Estimates for ideal, clean interfaces

| Crystal | Method | Remark | Work of separation [J/m²] |
|---|---|---|---|
| Pm-3m HfRu(110) on Pm-3m SrHg(111) | surrogate r2SCAN+rVV10 | - | 2.04 |
| Cu(111) (Fm3̄m)/CuAlSe₂(110) (I4̄2d) | surrogate r2SCAN+rVV10 | this method failed a lab check: work of separation | 1.35 |
| MoB₂(101̄4) (R3̄m)/MgTe(101̄0) (P6₃mc) | surrogate r2SCAN+rVV10 | this method failed a lab check: work of separation | 1.26 |
| I4/mmm NbPd3(001) on P-4m2 HgCdTe2(100) [zincblende (110)] | surrogate r2SCAN+rVV10 | this method failed a lab check: work of separation | 2.14 |
| C2/m CuAl(001) on Fd-3m PrPt2(100) | surrogate r2SCAN+rVV10 | - | 3.38 |
| Re(0001) on a scheelite-type CaMoO₄(112) substrate | surrogate r2SCAN+rVV10 | this method failed a lab check: a work of adhesion's change between two substrates | 1.03 |
| P-6m2 LiPd(0001) on Fm-3m LaSe(100) | surrogate r2SCAN+rVV10 | - | 2.32 |
| ZrMo₂(110) (Fd3̄m)/Hf₂Te(001) (C2/m) | surrogate r2SCAN+rVV10 | - | 2.55 |
| Co₂FeAl(110) (Fm3̄m)/MgSe(100) (Fm3̄m) | surrogate r2SCAN+rVV10 | this method failed a lab check: work of separation | 1.01 |
| BeF₂(101̄0) (P3₁21)/ZrS₃(001) (P2₁/m) | surrogate r2SCAN+rVV10 | - | 0.22 |
| Pt₃Te₄(0001) (R3̄m)/YbHg(111) (Pm3̄m) | surrogate r2SCAN+rVV10 | - | 1.43 |
| AcH₂(111) (Fm3̄m)/Th(110) (Fm3̄m) | surrogate r2SCAN+rVV10 | - | 1.6 |